| compound | theory | remark | result |
|---|---|---|---|
| Sr0.5Pb0.5TiO3/KNbO3 on Ba0.5Sr0.5Sn0.25Ge0.75O3(001) | an ML model of a dielectric-dependent hybrid+SOC | this method failed a lab check | conduction-band edge of KNbO₃ above that of Sr₀.₅Pb₀.₅TiO₃ -0.68 eV |
| SrTiO3/PbHfO3 on PbHf0.75Ti0.25O3(001) | an ML model of a dielectric-dependent hybrid+SOC | this method failed a lab check | conduction-band edge of PbHfO₃ above that of SrTiO₃ 0.65 eV |